# A fitted model's guesses

orthorhombic Zr8V14Cr2Ga3Ni21 (space group Pmmn, orthorhombic) | ML-r2SCAN meta-GGA | absorption cross section per particle volume (C_abs/V) for a small sphere immersed in water, 400 to 700 nm: 11.6 μm²/μm³
orthorhombic nickel copper fluoride (Ni2CuF6) (space group Pba2, orthorhombic) | ML-r2SCAN meta-GGA | m*_DOS (electrons): 11.6 m_0
CsAgBrF (space group C2/m) | ML-r2SCAN shifted to the HSE06 gap | lowest photon energy with direct absorption coefficient α_dir ≥ 10 μm⁻¹: 4.82 eV
face-centered cubic Al(111)/monoclinic MoO2(10-1) interface | ML-r2SCAN+rVV10 | work function difference (film minus the substrate): -0.75 eV
rhombohedral iridium platinum phosphide (Ir3Pt2P2) (space group R-3m, rhombohedral) | ML-r2SCAN meta-GGA | bulk modulus: 262 GPa
monoclinic Ca3Be2N3F (space group P21/m, monoclinic) | ML-HSE06, of the electrons alone, at long wavelengths | refraction index: 2.03
IrAgAu (space group C2/m) | ML-r2SCAN meta-GGA | mean imaginary part of the interband dielectric function from 800 to 2500 nm: 48.8
Cd2Y2Sn2O (space group P1) | ML-r2SCAN meta-GGA | bulk modulus: 63 GPa